Calculated results with some random noise added

| compound | symmetry | system | functional | (+1/0) level's depth below the conduction band minimum [eV] |
|---|---|---|---|---|
| alpha-aluminium oxide | R-3c | magnesium-zinc pair (Mg_Al–Zn_Al) | approximate HSE | 7.48 |